Values estimated by a neural network for real and hypothetical materials.

Q: What does ML-r2SCAN+rVV10 give for a TiSi2(010) (Fddd)/Mg(0001) junction (remark: this method failed a lab check)?
A: The ideal work of separation is 1.80 J/m^2.

Task: estimate the ML-r2SCAN+rVV10 result for a PdTe2(0001)/LiO(0001) junction (remark: this method failed a lab check).
Answer: ideal work of separation 0.45 J/m^2

Q: What does ML-r2SCAN+rVV10 give for a PdGe(011)/SrGa4(112) junction (remark: this method failed a lab check)?
A: The ideal work of separation is 1.67 J/m^2.

Task: estimate the ML-r2SCAN+rVV10 result for I41/a AgTcO4(112) on Fm-3m PbPo(100) (remark: this method failed a lab check).
Answer: ideal work of separation 0.55 J/m^2

Q: What does ML-r2SCAN+rVV10 give for Fm-3m Pb(100) on P-3m1 Ba3MgNb2O9(11-20) (remark: this method failed a lab check)?
A: The ideal work of separation is 0.56 J/m^2.

Q: What does ML-r2SCAN+rVV10 give for a SrCaSn(100)/La2O2S(01-11) junction (remark: this method failed a lab check)?
A: The ideal work of separation is 0.63 J/m^2.

Task: estimate the ML-r2SCAN+rVV10 result for Cmcm ZrSi(111) on Cmcm Ta3N5(110) (remark: this method failed a lab check).
Answer: ideal work of separation 1.92 J/m^2

Q: What does ML-r2SCAN+rVV10 give for a CuAu(101)/RaF2(110) junction (remark: this method failed a lab check)?
A: The ideal work of separation is 0.47 J/m^2.

Q: What does ML-r2SCAN+rVV10 give for a MnF2(110)/BaCO3(001) junction (remark: this method failed a lab check)?
A: The ideal work of separation is 0.60 J/m^2.

Q: What does ML-r2SCAN+rVV10 give for a Ta2C(10-10)/Nd2O3(0001) junction (remark: this method failed a lab check)?
A: The ideal work of separation is 2.42 J/m^2.

Task: estimate the ML-r2SCAN+rVV10 result for P-62m TaN(10-11) on P63/m Ba4Ta2O9(10-12) (remark: this method failed a lab check).
Answer: ideal work of separation 1.35 J/m^2

Q: What does ML-r2SCAN+rVV10 give for Fm-3m Cs2PbCl6(100) on Fm-3m Ar(110) (remark: this method failed a lab check)?
A: The ideal work of separation is 0.12 J/m^2.

Q: What does ML-r2SCAN+rVV10 give for a Ti2AlC(0001)/Sr2B2O5(001) junction (remark: this method failed a lab check)?
A: The ideal work of separation is 1.44 J/m^2.

Task: estimate the ML-r2SCAN+rVV10 result for a ZrSiO4(100)/Si(100) junction (remark: this method failed a lab check).
Answer: ideal work of separation 1.06 J/m^2

Q: What does ML-r2SCAN+rVV10 give for an AlInP2(100) [zincblende (110)]/HfN(100) junction (remark: this method failed a lab check)?
A: The ideal work of separation is 1.61 J/m^2.

Task: estimate the ML-r2SCAN+rVV10 result for a TiB(210)/Cu2CdSiTe4(001) junction (remark: this method failed a lab check).
Answer: ideal work of separation 1.67 J/m^2

Task: estimate the ML-r2SCAN+rVV10 result for P21/m Bi2In4S9(001) on P-3m1 Ge2Sb2Te5(0001) (remark: this method failed a lab check).
Answer: ideal work of separation 0.32 J/m^2

Task: estimate the ML-r2SCAN+rVV10 result for a Si2CN4(100)/SrO2(001) junction (remark: this method failed a lab check).
Answer: ideal work of separation 1.01 J/m^2

Q: What does ML-r2SCAN+rVV10 give for a Nb3Se4(10-10)/rhombohedral MoS2(0001) junction (remark: this method failed a lab check)?
A: The ideal work of separation is 0.69 J/m^2.

Q: What does ML-r2SCAN+rVV10 give for a RuO2(110)/Sc2Te3(001) junction (remark: this method failed a lab check)?
A: The ideal work of separation is 1.22 J/m^2.

Q: What does ML-r2SCAN+rVV10 give for a rhombohedral LaAlO3(01-12)/Ca3VN3(100) junction (remark: this method failed a lab check)?
A: The ideal work of separation is 1.69 J/m^2.

Q: What does ML-r2SCAN+rVV10 give for a RuP2(101)/La2Si2O7(011) junction (remark: this method failed a lab check)?
A: The ideal work of separation is 0.78 J/m^2.

Q: What does ML-r2SCAN+rVV10 give for a tetragonal MoO2(001)/TiO2(112) (I41/amd) junction (remark: this method failed a lab check)?
A: The ideal work of separation is 1.99 J/m^2.

Task: estimate the ML-r2SCAN+rVV10 result for a Ba3SiO5(001)/Cu(110) junction, coincidence cell 2 (remark: this method failed a lab check).
Answer: ideal work of separation 1.25 J/m^2

Q: What does ML-r2SCAN+rVV10 give for a MgCl2(0001)/SrMg2As2(0001) junction (remark: this method failed a lab check)?
A: The ideal work of separation is 0.22 J/m^2.

Task: estimate the ML-r2SCAN+rVV10 result for a hexagonal GaN(11-20)/CsBr(110) junction, coincidence cell 2 (remark: this method failed a lab check).
Answer: ideal work of separation 0.43 J/m^2

Task: estimate the ML-r2SCAN+rVV10 result for a BaGeF6(01-12)/HoNbO4(010) (P2/c) junction (remark: this method failed a lab check).
Answer: ideal work of separation 0.71 J/m^2

Task: estimate the ML-r2SCAN+rVV10 result for a Co2FeGa(111)/MnTe(0001) junction (remark: this method failed a lab check).
Answer: ideal work of separation 2.07 J/m^2

Q: What does ML-r2SCAN+rVV10 give for Pnma IrGe(101) on R-3c Al2O3(01-12) (remark: this method failed a lab check)?
A: The ideal work of separation is 1.13 J/m^2.

Task: estimate the ML-r2SCAN+rVV10 result for a Cu2ZnSiTe4(001)/In4Te3(010) junction (remark: this method failed a lab check).
Answer: ideal work of separation 0.38 J/m^2

Task: estimate the ML-r2SCAN+rVV10 result for a SrF2(110)/Co2MnAl(110) junction (remark: this method failed a lab check).
Answer: ideal work of separation 0.77 J/m^2

Task: estimate the ML-r2SCAN+rVV10 result for a Ni3C(01-12)/BaNiO3(10-10) junction (remark: this method failed a lab check).
Answer: ideal work of separation 1.79 J/m^2